Surrogate-model predictions

[ML-r2SCAN+rVV10] cubic K₂O(111)/orthorhombic YCuS₂(001) junction: work of separation = 0.79 J/m²
[ML-r2SCAN+rVV10] tetragonal Ti₅Se₄(100)/orthorhombic Fe₃Al₂Si₄(010) junction: work of separation = 2.12 J/m²
[ML-r2SCAN+rVV10] trigonal CdAs₂O₆(10-10)/rhombohedral AlF₃(01-12) junction: work of separation = 1.41 J/m²
[ML-r2SCAN+rVV10] cubic YIr₂(111)/rhombohedral Sr₃P₂O₈(0001) junction (remark: this method failed a lab check: work of separation): work of separation = 1.82 J/m²
[ML-r2SCAN+rVV10] C2/c Pd5B2(100) on I4/mmm In(101): work of separation = 2.57 J/m²
[ML-r2SCAN+rVV10] face-centered cubic Pt(100)/monoclinic Sr₂Ru₃O₁₀(100) junction: work of separation = 1.55 J/m²
[ML-r2SCAN+rVV10] C49 ZrSi₂(021)/orthorhombic Nb₃B₄(001) junction: work of separation = 3.94 J/m²
[ML-r2SCAN+rVV10] hexagonal Ti₂GaC(0001)/orthorhombic PdSi(111) junction: work of separation = 4.38 J/m²